A fitted model's guesses for real and hypothetical materials (not simulated directly):

[ML-r2SCAN meta-GGA] amorphous SiO2/HfO2 with an oxide layer of Ac (remark: a learned potential made the glass; this method failed a lab check; the HfO2 is largely crystalline): V_t shift = -0.599 V
[ML-r2SCAN meta-GGA] Hf₂Te₃ (013) surface (Fddd): work function Φ = 4.11 eV
[ML-r2SCAN+rVV10 with HSE06 band edges] Fm-3m TiN(100) on Pa-3 MgSe2(100) (remark: this method failed a lab check): Φ_Bn = 0.91 eV
[ML-DFT (PBEsol)] MgSc₂V₂B₁₀ (105) surface (I4/mmm): work function Φ = 4.18 eV
[ML-HSE06 hybrid DFT] MgSiTeO₆ (P1̄): predicted band gap E_g = 4.93 eV
[ML-r2SCAN+rVV10 with HSE06 band edges] monolayer phosphorene on Rh(100) (remark: this method failed a lab check): Φ_Bn = 0.38 eV
[ML-r2SCAN+rVV10 with HSE06 band edges] TiAl (101)/rock salt-type SrO (001) interface: Φ_Bn = 1.02 eV
[ML-r2SCAN+rVV10 with HSE06 band edges] SmSI (0001)/rhombohedral LaAlO₃ (101̄4) interface (remark: 4f levels left out): valence band offset E_v(SmSI) − E_v(LaAlO₃) = 0.70 eV